Estimated by a model fitted to DFT

According to ML-predicted HSE06 hybrid DFT, the Ca–Cu complex (Ca<sub>Hf</sub>–Cu<sub>Hf</sub>) in monoclinic hafnium dioxide has a binding energy (energy released on pairing) for E<sub>F</sub> = E<sub>v</sub> + E<sub>g</sub>/2 of -0.36 eV.